scandium dihydride/aluminum phosphide (001) metal-semiconductor junction
functional: ML-r2SCAN meta-GGA
interfacial energy σ: 0.23 J m-2

Ti$_{3}$Sb/AlGaN$_{2}$ (000-1) metal-semiconductor junction
functional: ML-r2SCAN meta-GGA
interfacial energy σ: -1.07 J m-2

PtGe on β-Ga2O3(100)
functional: ML-r2SCAN meta-GGA
interfacial energy σ: 1.62 J m-2

YIr/Ga$_{2}$AsP (110) metal-semiconductor junction
functional: ML-r2SCAN meta-GGA
interfacial energy σ: -0.25 J m-2

TiRe/germanium (001) metal-semiconductor junction
functional: ML-r2SCAN meta-GGA
interfacial energy σ: 0.52 J m-2

Os on O-terminated diamond(110)
functional: ML-r2SCAN meta-GGA
interfacial energy σ: 3.22 J m-2

trimolybdenum silicide/cadmium selenide (000-1) metal-semiconductor junction
functional: ML-r2SCAN meta-GGA
interfacial energy σ: 1.35 J m-2

zirconium diboride/zinc telluride (110) metal-semiconductor junction
functional: ML-r2SCAN meta-GGA
interfacial energy σ: 1.73 J m-2

gadolinium monosilicide/4H-SiC (0001) metal-semiconductor junction
functional: ML-r2SCAN meta-GGA
interfacial energy σ: 1.94 J m-2

yttrium antimonide/AlGaN$_{2}$ (000-1) metal-semiconductor junction
functional: ML-r2SCAN meta-GGA
interfacial energy σ: 1.02 J m-2

NbO on O-terminated diamond(110)
functional: ML-r2SCAN meta-GGA
interfacial energy σ: -4.63 J m-2

WNi$_{4}$/aluminum antimonide (110) metal-semiconductor junction
functional: ML-r2SCAN meta-GGA
interfacial energy σ: 0.49 J m-2

hafnium monosilicide/InGaAs$_{2}$ (001) metal-semiconductor junction
functional: ML-r2SCAN meta-GGA
interfacial energy σ: 0.75 J m-2

ZrMo2 on InAlP2(110)
functional: ML-r2SCAN meta-GGA
interfacial energy σ: -0.04 J m-2

platinum digermanide/indium arsenide (001) metal-semiconductor junction
functional: ML-r2SCAN meta-GGA
interfacial energy σ: 0.67 J m-2

Ti$_{5}$Ge$_{3}$/aluminum phosphide (110) metal-semiconductor junction
functional: ML-r2SCAN meta-GGA
interfacial energy σ: 0.62 J m-2

hafnium monosilicide/gallium arsenide (001) metal-semiconductor junction
functional: ML-r2SCAN meta-GGA
interfacial energy σ: 0.88 J m-2

lanthanum monogermanide/SiGe (110) metal-semiconductor junction
functional: ML-r2SCAN meta-GGA
interfacial energy σ: 0.49 J m-2

Ta$_{2}$Ni/InGaAs$_{2}$ (110) metal-semiconductor junction
functional: ML-r2SCAN meta-GGA
interfacial energy σ: 0.79 J m-2

YCu$_{2}$/InGaAs$_{2}$ (001) metal-semiconductor junction
functional: ML-r2SCAN meta-GGA
interfacial energy σ: -0.98 J m-2

IrSn$_{2}$/silicon (001) metal-semiconductor junction, with Hf segregation
functional: ML-r2SCAN meta-GGA
interfacial energy σ: 0.57 J m-2

bismuth/InAlAs$_{2}$ (001) metal-semiconductor junction
functional: ML-r2SCAN meta-GGA
interfacial energy σ: 0.61 J m-2

Y$_{3}$Si$_{5}$/3C-SiC (110) metal-semiconductor junction
functional: ML-r2SCAN meta-GGA
interfacial energy σ: 1.98 J m-2

yttrium monotelluride/β-Ga$_{2}$O$_{3}$ (-201) metal-semiconductor junction
functional: ML-r2SCAN meta-GGA
interfacial energy σ: -3.56 J m-2